Rough figures, taken from calculations and perturbed at random.

Question: For Be on Ga's site next to Si on Ga's site in wurtzite GaN (P63mc), what is the complex binding energy (neutral defects, positive means attraction) in approximate HSE06? Answer: 3.0 eV.
For the N_Te–N_Te complex in ZnTe (remark: a lower state of N_Te–N_Te(-1) may be missing), we find the approximate HSE06 complex binding energy (neutral defects, positive means attraction) to be -0.02 eV.
The approximate HSE06 prediction for the complex binding energy (neutral defects, positive means attraction) of the H_i–H_i complex in CuAu-I ordered In0.5Ga0.5As (alloy in an ordered configuration) is 1.29 eV.
For reference, the approximate HSE06 complex binding energy (neutral defects, positive means attraction) for the Sn_Ge–O_i complex in zinc-blende Si0.5Ge0.5 (F-43m, cubic, alloy in an ordered configuration) (remark: Sn_Ge–O_i(0) can rearrange into a lower defect; Sn_Ge(0) can rearrange into a lower defect) is about -0.15 eV.
Result for the Ca_Zr–F_O complex in monoclinic ZrO2 (P21/c, monoclinic) (remark: the host may rearrange around Ca_Zr(0)), approximate HSE06 level, complex binding energy (neutral defects, positive means attraction): about 3.7 eV.
For As on Te's site next to a vacancy of Cd in zinc-blende CdTe (F-43m) (remark: the host may rearrange around As_Te–v_Cd(0); As_Te–v_Cd can rearrange into a lower defect), the approximate HSE06 complex binding energy (neutral defects, positive means attraction) is 0.65 eV.
The approximate HSE06 result for the complex binding energy (neutral defects, positive means attraction) of the O_N–O_N complex in sinoite (Si2N2O) (remark: the host may rearrange around O_N–O_N(0)) is 2.18 eV.
What does approximate HSE06 give for the complex binding energy (neutral defects, positive means attraction) of the Cd_Ga–Mg_Ga complex in GaP? about 0.73 eV.
In approximate HSE06, the complex binding energy (neutral defects, positive means attraction) associated with the Si_Ga–Si_Ga complex in beta-Ga2O3 (C2/m, monoclinic) is -0.7 eV.
For O on P's site next to a vacancy of P in zinc-blende InP (F-43m) (remark: the host may rearrange around O_P–v_P(0)), the complex binding energy (neutral defects, positive means attraction) expected from approximate HSE06 is 0.80 eV.
Approximate HSE06 predicts the complex binding energy (neutral defects, positive means attraction) for the P_In–P_In complex in InP to be about 0.94 eV.
Approximate HSE06 | the F_C–Si_C complex in 4H-SiC | complex binding energy (neutral defects, positive means attraction) | 1.42 eV
